Estimated by a model fitted to DFT

Calculations on PrOCl(001) [P4/nmm] with a MgSiAs₂(001) [I4̄2d] overlayer with estimated r2SCAN+rVV10 yield an ideal work of separation of 0.45 J/m2.
Calculations on Fm-3m Rh(100) on I41/amd YSi2(001) with estimated r2SCAN+rVV10 yield an ideal work of separation of 4.94 J/m2.
Calculations on CaO₂(001) [I4/mmm] with a TiAl(110) [P4/mmm] overlayer with estimated r2SCAN+rVV10 (remark: this method failed a lab check: work of separation) yield an ideal work of separation of 8.03 J/m2.
Calculations on CdS(100) [F4̄3m] with a ZrSi(010) [Cmcm] overlayer with estimated r2SCAN+rVV10 (remark: this method failed a lab check: work of separation) yield an ideal work of separation of 1.51 J/m2.
Calculations on Pm-3m NbO(100) on P21/c TlAsS2(001) with estimated r2SCAN+rVV10 (remark: this method failed a lab check: work of separation) yield an ideal work of separation of 1.7 J/m2.
Calculations on Sb(0001) on MoC(10−11) (tungsten carbide structure) with estimated r2SCAN+rVV10 (remark: this method has passed no lab check, and failed one on pairs that react) yield an ideal work of separation of 1.54 J/m2.
Calculations on Nb₃Ge(100) [Pm3̄n] with a TiRe(100) [Pm3̄m] overlayer with estimated r2SCAN+rVV10 yield an ideal work of separation of 5.63 J/m2.
With estimated r2SCAN+rVV10, we obtain for KI(110) [Fm3̄m] with an InSbS₃(001) [Pnma] overlayer an ideal work of separation of 0.26 J/m2.
With estimated r2SCAN+rVV10, we obtain for NbRh₃(110) [Pm3̄m] with an Al(100) [Fm3̄m] overlayer an ideal work of separation of 5.14 J/m2.
Calculations on BaMoO₄(101) [I4₁/a] with a Fe₂B(001) [I4/mcm] overlayer with estimated r2SCAN+rVV10 (remark: this method failed a lab check: work of separation) yield an ideal work of separation of 0.51 J/m2.
With estimated r2SCAN+rVV10, we obtain for Mo-ended Mo₃Si(110) (A15 type) covered by La(111) (remark: this method has passed no lab check, and failed one on pairs that react) an ideal work of separation of 3.2 J/m2.
Calculations on Ti₃AlC₂(0001) [P6₃/mmc] with a TaB₂(101̄1) [P6/mmm] overlayer with estimated r2SCAN+rVV10 yield an ideal work of separation of 4.51 J/m2.
Calculations on Im-3m W(111) on F-43m AlAs(110) with estimated r2SCAN+rVV10 (remark: this method failed a lab check: work of separation) yield an ideal work of separation of 2.99 J/m2.
Calculations on CoSi₂(111) [Fm3̄m] with a MoP₂(111) [Cmc2₁] overlayer with estimated r2SCAN+rVV10 yield an ideal work of separation of 2.28 J/m2.
Calculations on Pr(0001) [P6₃/mmc] with a HfC(100) [Fm3̄m] overlayer with estimated r2SCAN+rVV10 yield an ideal work of separation of 2.18 J/m2.
With estimated r2SCAN+rVV10, we obtain for SrTiO₃(100) [Pm3̄m] with a ZnTe(100) [F4̄3m] overlayer an ideal work of separation of 0.71 J/m2.